ML-HSE06 hybrid DFT predicts that the (1 0 0) face of ordered GeTe0.8Se0.2 (Imm2) (from the bulk band edges) has an ionization energy of 4.41 eV.
ML-r2SCAN meta-GGA gives the (1 0 -1) face of NaNd2OsO6 (P21/c) (from the bulk band edges) (remark: 4f levels left out) an ionization energy of 4.52 eV.
ML-r²SCAN+rVV10 gives the (20-1) surface of FeSiSeS2 (C2/m) (from the bulk band edges) an ionization energy of 5.30 eV.
ML-HSE06 hybrid DFT predicts that the (1 0 0) face of Sr5P8 (I-43m) (from the bulk band edges) has an ionization energy of 4.22 eV.
ML-HSE06 hybrid DFT gives the (1 0 0) face of LiAl2VN4 (Pmn21) (from the bulk band edges) an ionization energy of 6.38 eV.
ML-HSE06 hybrid DFT gives the (4 0 1) face of Sr2InTaO6 (C2/m) (from the bulk band edges) an ionization energy of 7.24 eV.
ML-HSE06 hybrid DFT predicts that the (0 1 1) face of Ca3MoN4 (Pmn21) (from the bulk band edges) has an ionization energy of 3.49 eV.
ML-r2SCAN meta-GGA gives the (10-10) face of Sm2O2S (P-3m1) (from the bulk band edges) (remark: 4f levels left out) an ionization energy of 6.18 eV.
ML-r2SCAN meta-GGA gives the (1 0 2) face of BaSO4 (P4/nmm) (from the bulk band edges) an ionization energy of 7.04 eV.
ML-HSE06 hybrid DFT gives the (010) surface of Rb12Zn2Ni6Cl7F21 (Pca21) (from the bulk band edges) an ionization energy of 6.07 eV.
ML-r2SCAN meta-GGA predicts that the (0 1 0) face of ordered Sr0.5Ca0.5Ga2O4 (Imm2) (from the bulk band edges) has an ionization energy of 7.34 eV.
ML-r²SCAN+rVV10 gives the (10-13) face of Cs2GaNiTeS2 (P63mc) (from the bulk band edges) an ionization energy of 3.37 eV.